Surrogate-model predictions

| Compound | Functional | Remark | Ideal work of separation (W_sep) [J/m2] |
|---|---|---|---|
| cubic PtSn2(111)/trigonal La2O3(0001) interface | ML-predicted r²SCAN+rVV10 | this method failed a lab check: work of separation | 0.59 |
| fcc Au(100)/orthorhombic Ba5Sb4(100) interface | ML-predicted r²SCAN+rVV10 | this method failed a lab check: work of separation | 1.88 |